film of TaAs2(20-1) on Ba2ZnN2(001)
functional: ML-r²SCAN+rVV10 with HSE06 band edges
remark: this method failed a lab check
electron injection barrier: 0.9 eV